Rough figures, taken from calculations and perturbed at random

approximate HSE06 gives the first-neighbour pair formed by Y on the La sublattice and substitutional Y on the La site in hexagonal La2O3 a 0/-1 thermodynamic level (from VBM) of 5.28 eV. approximate HSE06 predicts that F on O's site next to Mg on Hf's site in baddeleyite-type HfO2 (remark: the host may rearrange around F_O–Mg_Hf(+1)) has a thermodynamic charge transition level (+1/-1) from the valence band of 0.72 eV. approximate HSE06 gives a complex of a vacant O site and the O monovacancy at nearest-neighbour separation in alpha-quartz GeO2 (remark: at or just beyond a band edge in HSE06) an energy of the -1/-2 transition above the valence band top of 5.38 eV. approximate HSE06 gives Y on Zr's site next to a vacancy of O in monoclinic ZrO2 (P21/c) a +1/0 level, VBM-referenced of 3.85 eV. approximate HSE06 gives S on the O site paired with a K interstitial in alpha-quartz SiO2 (P3221) (remark: S_O–K_i(+1) is lower with its parts further apart; the host may rearrange around S_O–K_i(-1)) a transition level above valence band (+1/-1) of 6.31 eV. approximate HSE06 gives a complex of N at an O site and a H_i interstitial in bixbyite In2O3 (remark: N_O–H_i(+6) is lower with its parts further apart; N_O–H_i(+6) may not be converged; N_O–H_i(+4) may not be converged; the host may rearrange around N_O–H_i(+6)) a E(+6/+4) − E_VBM of 0.43 eV. approximate HSE06 gives substitutional nitrogen on the oxygen sublattice in Hf0.5Zr0.5O2 in hafnia's polar orthorhombic form, with Hf and Zr in alternate (001) planes (remark: the host may rearrange around N_O(+5); N_O(+5) may not be converged) a transition level for +5/+3 relative to the VBM of 0.99 eV. approximate HSE06 gives B on Mg's site next to Ti on Mg's site in MgO (Fm-3m) (remark: B_Mg–Ti_Mg can rearrange into a lower defect) a ε(+3/+2) referenced to the valence band edge of 2.85 eV. approximate HSE06 gives a nearest-neighbor pair of the In vacancy and substitutional C on the P sublattice in cubic InP (F-43m) (remark: C_P–v_In(+1) can rearrange into a lower defect; C_P–v_In(0) can rearrange into a lower defect; C_P–v_In can rearrange into a lower defect) a thermodynamic +1/0 level above the valence band of 0.94 eV. approximate HSE06 gives sulfur replacing a carbon atom paired with a carbon atom at an interstitial site in cubic diamond (C) (remark: the host may rearrange around S_C–C_i(0)) a ε(+1/0) above the valence band maximum of 1.01 eV. approximate HSE06 gives a vacancy on the Al sublattice and Mg at a site normally held by Al on neighbouring sites in wurtzite AlN (P63mc) (remark: Mg_Al–v_Al(+2) can rearrange into a lower defect; the host may rearrange around Mg_Al–v_Al(+2); Mg_Al–v_Al can rearrange into a lower defect) a transition level above valence band (+2/0) of 0.24 eV. approximate HSE06 gives a boron atom occupying a silicon site next to a Ti_Hf substitution in hafnon, HfSiO4 (remark: the host may rearrange around B_Si–Ti_Hf(+1); the host may rearrange around B_Si–Ti_Hf(+2)) a ε(+2/+1) referenced to the valence band edge of -0.35 eV. approximate HSE06 predicts that the nearest-neighbour pair of Mg occupying one Ga site and a single Ga atom replacing As in zinc-blende GaAs has a +3/0 charge-state transition energy above the VBM of -0.26 eV. approximate HSE06 gives the Be_Al substitutional defect in the first coordination shell of Be at a site normally held by Al in zinc-blende AlAs a transition level above valence band (0/-1) of 0.8 eV. approximate HSE06 gives substitutional B on the Ga sublattice paired with the Ga vacancy in wurtzite GaN (remark: B_Ga–v_Ga can rearrange into a lower defect) a -2/-3 ionization level above the VBM of 2.78 eV. approximate HSE06 predicts that a Cl atom occupying an O site paired with a H interstitial in alpha-Al2O3 (R-3c) (remark: a lower state of Cl_O–H_i(+3) may be missing) has a ε(+3/+2) referenced to the valence band edge of 0.4 eV. approximate HSE06 gives the Si vacancy next to a single Te atom replacing Si in silicon a 0/-1 thermodynamic level (from VBM) of 0.97 eV. approximate HSE06 gives the B_Ge-H_i complex in zinc-blende SiGe (an ordered alloy) a ε(0/-2) − E_V of 1.38 eV. approximate HSE06 predicts that the N_O-Sr_La complex in rhombohedral LaAlO3 has a +3/+2 charge-state transition energy above the VBM of 0.61 eV. approximate HSE06 gives a complex of substitutional S on the O sublattice and a vacancy on the Zn site in zincite (ZnO) (remark: S_O–v_Zn(+4) can rearrange into a lower defect; S_O–v_Zn(+4) may not be converged; S_O–v_Zn can rearrange into a lower defect) an energy of the +4/+1 transition above the valence band top of 1.03 eV. approximate HSE06 predicts that La on Zr's site next to interstitial H in zircon, ZrSiO4 has a ε(+2/0) − E_V of 0.13 eV.